A Br_{F} center in zinc hexafluorostannate (ZnSnF6) (R-3, no. 148) (in the growth that favours it most) was studied in ML-r2SCAN with HSE06 band edges (remark: further charges may be stable), where its defect formation energy at mid-gap equals 0.90 eV.
Sr on Na's site in CsNa2P11 (R32) (in the growth that favours it most) was studied in ML-r2SCAN+rVV10 with HSE06 band edges (remark: further charges may be stable), where its defect formation energy at mid-gap equals 0.93 eV.
Within ML-r2SCAN with HSE06 band edges, a V_{Ga} center in Ga4Al2O9 (C2/m, no. 12) (in the growth that favours it most) (remark: further charges may be stable) is found to have a defect formation energy at mid-gap of 4.05 eV.
Within ML-r2SCAN+rVV10 with HSE06 band edges, a V_{Sc} center in CaSc2Te4 (Pm, no. 6) (in the growth that favours it most) (remark: further charges may be stable) is found to have a defect formation energy at mid-gap of 1.02 eV.
An O_{S} center in niobium trisulphide (NbS3) (P21/c, no. 14) (in the growth that favours it most) was studied in ML-r2SCAN+rVV10 with HSE06 band edges (remark: further charges may be stable), where its defect formation energy at mid-gap equals 1.28 eV.
Within ML-r2SCAN with HSE06 band edges, a Nd_{La} center in lanthanum hafnium oxide (La2Hf2O7) (Fd-3m, no. 227) (in the growth that favours it most) (remark: further charges may be stable) is found to have a defect formation energy at mid-gap of 0.00 eV.
A Li_{i} center in HfSnSi2O7 (C2, no. 5) (in the growth that favours it most) was studied in ML-r2SCAN+rVV10 with HSE06 band edges (remark: further charges may be stable), where its defect formation energy at mid-gap equals 1.58 eV.
Within ML-r2SCAN with HSE06 band edges, a H_{i} center in lanthanum scandium oxide (LaScO3) (Pnma, no. 62) (in the growth that favours it most) (remark: further charges may be stable) is found to have a defect formation energy at mid-gap of 1.32 eV.
A Sb_{Ge} center in BaGeTeO6 (P312, no. 149) (in the growth that favours it most) was studied in ML-r2SCAN with HSE06 band edges (remark: further charges may be stable), where its defect formation energy at mid-gap equals -0.39 eV.
Br on Se's site in BiRuSe (P21/c) (in the growth that favours it most) was studied in ML-r2SCAN with HSE06 band edges (remark: further charges may be stable), where its defect formation energy at mid-gap equals 1.36 eV.
Within an ML model of the study of a defect (r2SCAN+rVV10, against HSE06's band edges), a Li_{i} center in CsHg2AlS4 (I222, no. 23) (remark: further charges may be stable) is found to have a defect formation energy for a midgap Fermi level, minimized over the allowed atomic chemical potentials of 0.51 eV.
Interstitial H in ScPtSb (F-43m) (in the growth that favours it most) was studied in ML-r2SCAN with HSE06 band edges (remark: further charges may be stable), where its defect formation energy at mid-gap equals 1.71 eV.
Within ML-r2SCAN with HSE06 band edges, a H_{i} center in B3AsP2 (Cc, no. 9) (in the growth that favours it most) (remark: further charges may be stable) is found to have a defect formation energy at mid-gap of 3.15 eV.
Within an ML model of the study of a defect (r2SCAN+rVV10, against HSE06's band edges), a Na_{i} center in arsenic(III) telluride (As2Te3) (R-3m, no. 166) (remark: further charges may be stable) is found to have a defect formation energy for a midgap Fermi level, minimized over the allowed atomic chemical potentials of 1.04 eV.
Within an ML model of the study of a defect (r2SCAN+rVV10, against HSE06's band edges), interstitial Cu in Cd3Se2S (Cc) (remark: further charges may be stable) is found to have a defect formation energy for a midgap Fermi level, minimized over the allowed atomic chemical potentials of 0.72 eV.
A W_{Hf} center in cubic hafnium tungstate (in the growth that favours it most) was studied in ML-r2SCAN with HSE06 band edges (remark: further charges may be stable), where its defect formation energy at mid-gap equals 1.07 eV.
Within an ML model of the study of a defect (r2SCAN, against HSE06's band edges), an Al_{Zr} center in InZr2TiN5 (Pmn21, no. 31) (remark: further charges may be stable) is found to have a defect formation energy for a midgap Fermi level, minimized over the allowed atomic chemical potentials of 1.51 eV.
Within an ML model of the study of a defect (r2SCAN+rVV10, against HSE06's band edges), a N_{Se} center in ScInSe2 (R-3m, no. 166) (remark: further charges may be stable) is found to have a defect formation energy for a midgap Fermi level, minimized over the allowed atomic chemical potentials of 0.72 eV.
Within ML-r2SCAN with HSE06 band edges, interstitial Ni in Mg3N2 (Ia-3) (in the growth that favours it most) (remark: further charges may be stable) is found to have a defect formation energy at mid-gap of 2.35 eV.
Within ML-r2SCAN with HSE06 band edges, P on Ga's site in GaAlP2 (P-4n2) (in the growth that favours it most) (remark: further charges may be stable) is found to have a defect formation energy at mid-gap of 1.73 eV.
Within ML-r2SCAN with HSE06 band edges, a Eu_{Zn} center in Zn2Ge2AsP3 (C2, no. 5) (in the growth that favours it most) (remark: further charges may be stable) is found to have a defect formation energy at mid-gap of 2.47 eV.
Within ML-r2SCAN+rVV10 with HSE06 band edges, a N_{Te} center in Sc3GaTe6 (Cmc21, no. 36) (in the growth that favours it most) (remark: further charges may be stable) is found to have a defect formation energy at mid-gap of 1.39 eV.
Within ML-r2SCAN with HSE06 band edges, a V_{Ba} center in BaAl2C2 (I4/mcm, no. 140) (in the growth that favours it most) (remark: further charges may be stable) is found to have a defect formation energy at mid-gap of 2.98 eV.
A S_{Cl} center in PbAlCl4 (P-42c, no. 112) (in the growth that favours it most) was studied in ML-r2SCAN with HSE06 band edges (remark: further charges may be stable), where its defect formation energy at mid-gap equals 0.37 eV.